Estimates for ideal, clean interfaces

When tin(101) (I4_1/amd)/aluminum(111) (Fm-3m) is calculated with ML-predicted r2SCAN+rVV10, the ideal work of separation (W_sep) is 1.22 J m-2.

When trinickel diselenide (11-20) (R32)/SrHg(100) (Pm-3m) is calculated with ML-predicted r2SCAN+rVV10, the ideal work of separation (W_sep) is 2.27 J m-2.

We ran ML-predicted r2SCAN+rVV10 on P42/mnm SnO2(101) on Cmce LaOS(110) and found that its ideal work of separation (W_sep) is 1.17 J m-2.

When Ag(001) on Li3PO4(110) (lithiophosphate structure) is calculated with ML-predicted r2SCAN+rVV10 (remark: this method failed a lab check: a work of adhesion's change between two substrates), the separation work is 0.45 J m-2.